Values estimated by a neural network for known or invented materials.

At the ML model of the study of a defect (r2SCAN, against HSE06's band edges) level, a magnesium-for-aluminum substitution in AlZn2O2N (Cmc2_1) (remark: further charges may be stable) shows a formation energy of the defect with the Fermi level at mid-gap, under growth conditions that favour it of 2.03 eV.
According to ML-DFT-r2SCAN, a RuTa gate electrode on amorphous ZrO2, with 7 O/nm² at the interface (remark: a learned potential made the glass) has an unrelaxed work of adhesion of 3.04 J/m2.
At the ML-r2SCAN+rVV10 with HSE06 band edges level, Ag2F(10-10) on top of SrY2O4(001) (remark: this method failed a lab check) shows an n-type Schottky barrier height of 3.26 eV.
At the ML-r2SCAN+rVV10 level, VH2(111) grown on PrOCl(001) (remark: this method failed a lab check) shows a work of separation of 0.36 J/m2.
According to ML-r2SCAN+rVV10, Sn7Hf5O24 (P1) has a CBM effective mass of 0.40 m₀.
At the ML-r2SCAN+rVV10 with HSE06 band edges level, Os(0001)/Sr2TiO4(001) (K2NiF4 type) shows an n-type Schottky barrier height of 1.01 eV.
At the ML-r2SCAN+rVV10 level, Ni(001)/Pt2Si(100) (ThH2 type) (remark: this method failed a lab check) shows a work of separation of 3.85 J/m2.
According to ML-r2SCAN+rVV10, the (121) surface of ReBe4Cd3Sn8P16 (I-4) has a surface energy σ of 0.91 J/m2.
According to ML-r2SCAN+rVV10, PuCl4 (I41/amd) (remark: without LO-TO splitting) has an ω_max(Γ) of 309 cm-1.
According to ML-r2SCAN+rVV10, amorphous Zn0.42Ca0.3Ge0.28Ox (remark: a learned potential made the glass) has an E-modulus of 77 GPa.
According to ML-DFT-r2SCAN, amorphous Si75P14Au11 oxide (remark: a learned potential made the glass) has a low-frequency dielectric constant of 4.44.
At the ML-DFT-r2SCAN level, a neutral Rh vacancy in Ga6FeCoRh4Se23 (P-1) (Rh-rich) shows a ΔE_f of 2.80 eV.
At the ML-r2SCAN+U level, DyMoO3 (Pnma) (remark: 4f levels left out) shows a predicted band gap of 3.17 eV.
At the ML-r2SCAN+rVV10 and HSE06 level, GdRbSe2 (R-3m) shows an electronic dielectric constant of 4.94.
At the ML-RPBE level, the (100) surface of MnCo7 (Fm-3m) shows a RPBE-calculated oxygen adsorption energy ΔE_O* of -0.43 eV.
According to ML-r2SCAN+rVV10, amorphous Sn9Ga50Ti41 (remark: a learned potential made the glass) has an E-modulus of 103 GPa.
According to ML-r2SCAN+rVV10, amorphous GaSnZnOx (Ga:Sn:Zn = 82:11:7) (remark: a learned potential made the glass) has a density of 5.49 g/cm^3.
At the ML-r2SCAN, quasi-harmonic to first order level, LaBO3 (R-3c) shows a direction-averaged linear expansion coefficient α_L(300 K) computed with the r2SCAN functional of 6.0 ×10⁻⁶ K⁻¹.
According to ML-r2SCAN+rVV10, the B2 RbH (211) surface (from the bulk band edges) has a VBM depth below vacuum of 3.42 eV.
According to ML-DFT-r2SCAN, amorphous Sr51Ge44Al5 oxide (remark: a learned potential made the glass) has a predicted energy gap including band tails of 3.68 eV.
At the ML-r2SCANh level, OsHf7O16 (Fm-3m) shows an electronic dielectric constant of 4.92.
According to ML-DFT-r2SCAN, the Ga2O3 (221) surface (Cmc2_1) has a VBM depth below vacuum of 7.56 eV.
At the ML-DFT-r2SCAN level, Ir3N on amorphous SiO2 (remark: a learned potential made the glass; this method failed a lab check) shows an effective work function of the metal on the dielectric of 4.76 eV.
According to ML-r2SCAN+rVV10, Pd(111)/Co-ended CoSi(111) (FeSi type) (remark: this method failed a lab check) has a work of separation of 3.85 J/m2.